We used a machine-learned model to estimate what the named method would give for every value below; these are not calculations or measurements. Some random noise has been added.

For the complex binding energy for neutral defects (> 0 is attractive) for Sr on Si's site next to interstitial Sc in zinc-blende SiGe (F-43m, an ordered alloy), the ML-predicted HSE06 value is about 2.9 eV.
Property: bulk-to-interface transfer energy (dopant energy at the best interface site minus that in the semiconductor); system: Sc at an interstitial site at the interface that Si (111) forms with Re (remark: an idealized interface); ML-predicted r2SCAN value: -1.19 eV.
Applied to an overlayer of Ti (0001) on HfC (001) with 5.6 atoms of N per square nanometre at the buried interface (remark: this method has passed no lab check, and failed one on pairs that react), ML-predicted r²SCAN+rVV10 gives the interfacial work of separation as 2.7 J/m2.
In the case of Cl on Si's site next to interstitial B in diamond cubic Si (Fd-3m), the association energy (positive = bound) for neutral defects from ML-predicted HSE06 is 3.9 eV.
Q: What is the ML-predicted HSE06 binding energy of the complex for neutral defects (positive = bound) for the (Cl_O + F_i) complex in Cu2O (Pn-3m, No. 224)? A: about 2.1 eV.
